# Output of a DFT surrogate for materials that may not exist (not calculations)

Within ML-DFT-r2SCAN, C4H2O2SCl2 (C2/c) is found to have a static dielectric constant of 4.36.
amorphous 38.4SiO2–37.3HfO2–13Ga2O3–11.3WO3 (mol%) was studied in ML-r2SCAN+rVV10 (remark: a learned potential made the glass), where its formation energy equals -2.88 eV/atom.
amorphous 58.8La2O3–31.9HfO2–9.2Al2O3 (mol%) was studied in ML-r2SCAN with HSE06's shift (remark: a learned potential made the glass; this method failed a lab check), where its predicted Tauc gap equals 5.24 eV.
O on F's site in BaSc2Si2O7F2 (P-1) was studied in ML-r2SCAN with HSE06 band edges (remark: further charges may be stable), where its transition level above valence band (+1/0) equals 0.50 eV.
A neutral vacant antimony site in Sm2Fe12Sb7 (No. 174) (in the antimony-rich limit) was studied in ML-DFT-r2SCAN, where its formation energy equals 1.66 eV.
Within ML-r2SCAN+rVV10, amorphous Ge22As44Se20Te14 (remark: a learned potential made the glass) is found to have a formation energy of 0.02 eV/atom.
Within ML-r2SCAN+rVV10, Na2CdBi6Te5S6 (No. 8) (absolute temperature 300 K) is found to have an isotopically pure lattice thermal conductivity of 0.89 W/(m K).
Within ML-DFT-r2SCAN, Cs4Ga9Ni3H5 (No. 8) is found to have a formation energy of -0.21 eV per atom.
Within ML-r2SCAN+rVV10, BeGa2Se4 (No. 31) is found to have a formation energy of -0.76 eV per atom.
Within ML-r2SCANh, CsYSe2 (No. 38) is found to have an electronic permittivity of 4.70.
Se migration by the vacancy mechanism in Ba4As2Se (I-42d) (charge: 2, path: the easiest) was studied in ML-HSE06 on a learned potential's paths, where its migration barrier equals 1.68 eV.
the fluorite-structured CoSi2(110)–Re(0001) interface was studied in ML-r2SCAN+rVV10 (remark: this method failed a lab check), where its work of separation equals 4.66 J/m².
InAgGa3 (No. 107) was studied in ML-DFT-r2SCAN, where its shear modulus equals 17.1 GPa.
NiRu3Al4 (No. 123) was studied in ML-r2SCAN, from the Fermi surface, where its mean plasma frequency equals 5.49 eV.
TaV2 deposited on InP(110) was studied in ML-DFT-r2SCAN, where its interface energy equals -0.23 J/m².
Ca4Mg4Fe3F22 (No. 215) was studied in ML-DFT-r2SCAN, where its static dielectric constant equals 7.6.